Machine-learning estimates, not calculations

According to ML-predicted HSE06 hybrid DFT, the Bi-Na pair (Bi<sub>Si</sub>–Na<sub>Si</sub>) in 4H-silicon carbide (space group P6<sub>3</sub>mc) (remark: shallow levels aren't counted) has a (0/−1) level relative to the valence band maximum of 1.21 eV.

At the surrogate HSE06 hybrid DFT level, the Cl-C pair (Cl<sub>Te</sub>–C<sub>i</sub>) in zinc telluride (ZnTe) shows a binding energy of the complex for Cl<sub>Te</sub><sup>+1</sup> + C<sub>i</sub><sup>0</sup> ⇌ (Cl<sub>Te</sub>–C<sub>i</sub>)<sup>+1</sup> (energy cost of separating the pair) of 0.89 eV.